Output of a DFT surrogate for possibly hypothetical materials

[ML-r2SCAN+rVV10] CaSiO3(001) surface (Pnma): γ_surf = 1.3 J m⁻²